Machine-learning estimates, not calculations

When Ca on C's site next to vanadium (V, which isn't a vacancy) on Si's site in 4H-SiC [P63mc] is calculated with ML-HSE06, the E_bind (neutral pair from neutral constituents, isolated defects minus complex) is 1.83 eV.
We ran ML-r²SCAN on diffusion of Al-site Cd via Al vacancies in AlN [No. 186] (wurtzite, charge state -4) and found that its migration barrier is 2.41 eV.
When a pair made of Li incorporated on the Ga sublattice and Hf incorporated on the Ga sublattice in α-GaN is calculated with ML-HSE06, the E_bind ((Hf_Ga-Li_Ga)^1+ formed from Hf_Ga^1+ + Li_Ga^0, isolated defects minus complex) is 0.29 eV.
We ran estimated HSE06 on Ga on Al's site next to S on O's site in α-Al2O3 [R-3c] and found that its E_bind ((Ga_Al-S_O)^2- formed from Ga_Al^2- + S_O^0, isolated defects minus complex) is 0.79 eV.
When a pair made of K incorporated on the Hf sublattice and C incorporated on the Hf sublattice in monoclinic HfO2 is calculated with ML-estimated HSE06, the E_bind ((C_Hf-K_Hf)^3- formed from C_Hf^0 + K_Hf^3-, isolated defects minus complex) is 1.64 eV.